Estimates from a network trained on simulations for known or invented materials (not simulated directly)

Crystal	Space group	Case	Method	Remark	Formation energy with Fermi level at valence band top (charge +1) [eV]
PdGeS₃	C2/m	Sb substituting for Ge (Sb_{Ge}), under the most favorable growth conditions for the defect	ML-r2SCAN+rVV10 with HSE06 band edges	further charges may be stable	-0.04
BaSr₃O₄	Cmmm	Co substituting for Ba (Co_{Ba}), under the most favorable growth conditions for the defect	ML-r2SCAN with HSE06 band edges	further charges may be stable	-0.49
IrSbS	Pbca	F substituting for S (F_{S}), under the most favorable growth conditions for the defect	ML-r2SCAN with HSE06 band edges	further charges may be stable	0.71
Bi₂OS₂	P4/nmm	C substituting for Bi (C_{Bi}), under the most favorable growth conditions for the defect	ML-r2SCAN+rVV10 with HSE06 band edges	further charges may be stable	2.81
C₄H₅N₉Zn	P2₁/c	interstitial C (Cᵢ), under the most favorable growth conditions for the defect	ML-r2SCAN+rVV10 with HSE06 band edges	further charges may be stable	1.84
CsGaOS	Cc	Si substituting for Ga (Si_{Ga}), under the most favorable growth conditions for the defect	ML-r2SCAN with HSE06 band edges	further charges may be stable	-1.61
GaAl₂Sb₃	Cc	Ga vacancy (V_{Ga}), under the most favorable growth conditions for the defect	ML-r2SCAN+rVV10 with HSE06 band edges	further charges may be stable	2.42
Sc₂O₃	Ia3̄	Mg substituting for Sc (Mg_{Sc}), under the most favorable growth conditions for the defect	ML-r2SCAN with HSE06 band edges	further charges may be stable	1.42
ZnSnSbAs	Cc	Ni substituting for Zn (Ni_{Zn}), under the most favorable growth conditions for the defect	ML-r2SCAN+rVV10 with HSE06 band edges	further charges may be stable	1.57
HgF2	Fm-3m	interstitial Hg, in the growth that favours it most	ML-r2SCAN with HSE06 band edges	further charges may be stable	0.18
NaErS2	R-3m	Mg on Na's site, in the growth that favours it most	ML-r2SCAN with HSE06 band edges	further charges may be stable	-2.43
Cu6Hg3As4S12	R3	F on S's site, in the growth that favours it most	ML-r2SCAN with HSE06 band edges	further charges may be stable	0.44